| Formula | Space group | Case | Functional | Result |
|---|---|---|---|---|
| Zn₄Sb₂Se₃ | P222₁, No. 17 | (110) surface plane | ML-r2SCAN+rVV10 | surface energy 0.50 J/m2 |
| TaSc₂LiN₄ | Fmm2, No. 42 | - | ML-r2SCAN meta-GGA | predicted band gap 0.82 eV |